The numbers that follow are not calculations or measurements: all are machine-learned estimates of what the specified method would give. Some random noise has been added.

Question: For zinc-blende GaSb with the Cu interstitial sitting right next to Cu substituting for Ga, what is the association energy (energy released on pairing, with all species neutral) in surrogate HSE06? Answer: 1.14 eV.
Using surrogate HSE06, we find that the defect-pair binding energy (all species neutral, positive for attraction) for a single Bi atom replacing Hf paired with the N-on-O substitution at nearest-neighbour distance in Hf0.5Zr0.5O2 in hafnia's polar orthorhombic form, with Hf and Zr in alternate (001) planes is about 3.3 eV.
System: a pair of adjacent defects in monolayer WS2 comprising an extra Pd atom on the monolayer and a single Nb adatom; functional: surrogate HSE06; defect binding energy (pair and separate parts all uncharged, positive means bound): 1.3 eV.
Density functional theory with surrogate HSE06 puts the defect-pair binding energy (all species neutral, positive for attraction) for SnO with B occupying one Sn site sitting right next to the Br_O substitutional defect at 1.20 eV.
Turning to a pair of adjacent defects in ZnTe comprising Ta at an interstitial site and one vanadium atom in an interstitial position, the surrogate HSE06 binding energy (cost of moving the two defects far apart, all species neutral) amounts to 1.47 eV.
The surrogate HSE06 pair binding energy (energy of the isolated neutral defects minus that of the neutral pair) for the Sb_Te substitutional defect as a nearest neighbour of the Pt_i defect in ZnTe (F-43m) is 1.9 eV.
The surrogate HSE06 neutral binding energy (referenced to the two isolated neutral defects, positive if pairing is favoured) for an interstitial Al atom next to a single Cr interstitial in rhombohedral LaAlO3 is about 1.87 eV.
The surrogate HSE06 number for the pairwise binding energy of interstitial Pd paired with the F_O substitutional defect at nearest-neighbour distance in CeO2 (remark: all defects neutral) is 0.63 eV.
